Learned estimates of DFT results for possibly hypothetical materials.

InAlAs (In content 25%)/In$_{0.375}$Al$_{0.375}$Ga$_{0.25}$As interface grown on In$_{0.625}$Al$_{0.375}$As(001) by ML-HSE06 + spin-orbit coupling (remark: this method failed a lab check) => valence band lineup (first layer measured from the second layer) -0.16 eV
ZnSTe (Te content 37.5%)/GaPSb (Sb content 43.75%) interface grown on InP(001) by ML-HSE06 + spin-orbit coupling (remark: this method failed a lab check) => valence band lineup (first layer measured from the second layer) -0.66 eV
In$_{0.3125}$Ga$_{0.6875}$As$_{0.5625}$Sb$_{0.4375}$/In$_{0.1875}$Al$_{0.8125}$As$_{0.25}$Sb$_{0.75}$ interface grown on GaSb(001) by ML-HSE06 + spin-orbit coupling (remark: this method failed a lab check) => valence band lineup (first layer measured from the second layer) 0.26 eV
Al0.75Ga0.25As0.4375P0.5625/GaSb on GaAs0.3125Sb0.6875(001) by ML-HSE06 + spin-orbit coupling (remark: this method failed a lab check) => valence band lineup (first layer measured from the second layer) -1.05 eV
SiGe (Ge content 31.25%)/SiGe (Ge content 71.875%) interface grown on Si$_{0.5}$Ge$_{0.5}$(110) by ML-HSE06 + spin-orbit coupling (remark: this method failed a lab check) => valence band lineup (first layer measured from the second layer) -0.35 eV
magnesium selenide/Al$_{0.5625}$Ga$_{0.4375}$As$_{0.4375}$Sb$_{0.5625}$ interface grown on InP(001) by ML-HSE06 + spin-orbit coupling (remark: this method failed a lab check) => valence band lineup (first layer measured from the second layer) -2.16 eV
AlAs0.0625P0.6875Sb0.25/Sn on Si(001) by ML-HSE06 + spin-orbit coupling (remark: this method failed a lab check) => valence band lineup (first layer measured from the second layer) -1.00 eV
HgCdTe (Hg content 68.75%)/HgZnTe (Hg content 43.75%) interface grown on InAs(110) by ML-HSE06 + spin-orbit coupling (remark: this method failed a lab check) => valence band lineup (first layer measured from the second layer) 0.27 eV
magnesium selenide/InAlAs (In content 75%) interface grown on AlAs$_{0.25}$Sb$_{0.75}$(001) by ML-HSE06 + spin-orbit coupling (remark: this method failed a lab check) => valence band lineup (first layer measured from the second layer) -1.67 eV
gallium antimonide/InAlSb (In content 75%) interface grown on GaSb(110) by ML-HSE06 + spin-orbit coupling (remark: this method failed a lab check) => valence band lineup (first layer measured from the second layer) -0.18 eV
In0.4375Ga0.5625As0.6875Sb0.3125/AlSb on GaSb(110) by ML-HSE06 + spin-orbit coupling (remark: this method failed a lab check) => valence band lineup (first layer measured from the second layer) 0.12 eV
HgZnSe (Hg content 50%)/indium phosphide interface grown on GaAs(110) by ML-HSE06 + spin-orbit coupling (remark: this method failed a lab check) => valence band lineup (first layer measured from the second layer) -0.04 eV
InGaAs (In content 62.5%)/InAsP (P content 50%) interface grown on InP(001) by ML-HSE06 + spin-orbit coupling (remark: this method failed a lab check) => valence band lineup (first layer measured from the second layer) 0.16 eV
gallium antimonide/Al$_{0.625}$Ga$_{0.375}$As$_{0.0625}$Sb$_{0.9375}$ interface grown on GaAs$_{0.0625}$Sb$_{0.9375}$(001) by ML-HSE06 + spin-orbit coupling (remark: this method failed a lab check) => valence band lineup (first layer measured from the second layer) 0.31 eV
AlGaAs (Al content 37.5%)/In$_{0.125}$Ga$_{0.875}$As$_{0.625}$Sb$_{0.375}$ interface grown on InP(110) by ML-HSE06 + spin-orbit coupling (remark: this method failed a lab check) => valence band lineup (first layer measured from the second layer) -0.42 eV
In0.875Ga0.125As0.5625P0.4375/In0.8125Al0.0625Ga0.125As on InP(110) by ML-HSE06 + spin-orbit coupling (remark: this method failed a lab check) => valence band lineup (first layer measured from the second layer) -0.21 eV
In$_{0.0625}$Al$_{0.9375}$As$_{0.6875}$Sb$_{0.3125}$/In$_{0.25}$Al$_{0.75}$As$_{0.4375}$Sb$_{0.5625}$ interface grown on AlAs$_{0.5}$Sb$_{0.5}$(001) by ML-HSE06 + spin-orbit coupling (remark: this method failed a lab check) => valence band lineup (first layer measured from the second layer) -0.32 eV
In0.375Ga0.625As/Al0.25Ga0.75Sb on GaSb(110) by ML-HSE06 + spin-orbit coupling (remark: this method failed a lab check) => valence band lineup (first layer measured from the second layer) -0.31 eV
InAlP (In content 25%)/InGaP (In content 37.5%) interface grown on In$_{0.125}$Ga$_{0.875}$As(001) by ML-HSE06 + spin-orbit coupling (remark: this method failed a lab check) => valence band lineup (first layer measured from the second layer) -0.37 eV
In0.75Al0.25As/Al0.3125Ga0.6875Sb on InAs(110) by ML-HSE06 + spin-orbit coupling (remark: this method failed a lab check) => valence band lineup (first layer measured from the second layer) -0.60 eV
Ge/In0.6875Ga0.3125As0.1875P0.8125 on InP(001) by ML-HSE06 + spin-orbit coupling (remark: this method failed a lab check) => valence band lineup (first layer measured from the second layer) 0.89 eV
ZnCdSe (Zn content 37.5%)/cadmium sulfide interface grown on In$_{0.875}$Al$_{0.125}$As(001) by ML-HSE06 + spin-orbit coupling (remark: this method failed a lab check) => valence band lineup (first layer measured from the second layer) 0.47 eV
InAlAs (In content 68.75%)/Al$_{0.625}$Ga$_{0.375}$As$_{0.125}$Sb$_{0.875}$ interface grown on InAs(001) by ML-HSE06 + spin-orbit coupling (remark: this method failed a lab check) => valence band lineup (first layer measured from the second layer) -0.37 eV
In0.0625Al0.3125Ga0.625Sb/In0.5Ga0.5As0.5Sb0.5 on GaSb(001) by ML-HSE06 + spin-orbit coupling (remark: this method failed a lab check) => valence band lineup (first layer measured from the second layer) 0.14 eV
InGaAs (In content 56.25%)/In$_{0.5}$Al$_{0.375}$Ga$_{0.125}$As interface grown on Zn$_{0.625}$Cd$_{0.375}$Se(001) by ML-HSE06 + spin-orbit coupling (remark: this method failed a lab check) => valence band lineup (first layer measured from the second layer) 0.23 eV
InGaP (In content 50%)/SiGe (Ge content 9.375%) interface grown on Ge(110) by ML-HSE06 + spin-orbit coupling (remark: this method failed a lab check) => valence band lineup (first layer measured from the second layer) -0.39 eV
GaAsP (P content 37.5%)/AlGaAs (Al content 93.75%) interface grown on GaAs(110) by ML-HSE06 + spin-orbit coupling (remark: this method failed a lab check) => valence band lineup (first layer measured from the second layer) 0.42 eV
InGaAs (In content 81.25%)/InAlAs (In content 43.75%) interface grown on AlSb(001) by ML-HSE06 + spin-orbit coupling (remark: this method failed a lab check) => valence band lineup (first layer measured from the second layer) 0.16 eV
In0.875Al0.125P/Al0.25Ga0.75As on GaP0.75Sb0.25(001) by ML-HSE06 + spin-orbit coupling (remark: this method failed a lab check) => valence band lineup (first layer measured from the second layer) -0.26 eV
indium phosphide/AlGaSb (Al content 93.75%) interface grown on In$_{0.125}$Ga$_{0.875}$Sb(110) by ML-HSE06 + spin-orbit coupling (remark: this method failed a lab check) => valence band lineup (first layer measured from the second layer) -0.46 eV
Al$_{0.9375}$Ga$_{0.0625}$As$_{0.3125}$P$_{0.6875}$/gallium arsenide interface grown on GaAs(001) by ML-HSE06 + spin-orbit coupling (remark: this method failed a lab check) => valence band lineup (first layer measured from the second layer) -0.76 eV
In$_{0.0625}$Al$_{0.625}$Ga$_{0.3125}$As$_{0.875}$Sb$_{0.125}$/AlPSb (Sb content 62.5%) interface grown on InP(110) by ML-HSE06 + spin-orbit coupling (remark: this method failed a lab check) => valence band lineup (first layer measured from the second layer) -0.10 eV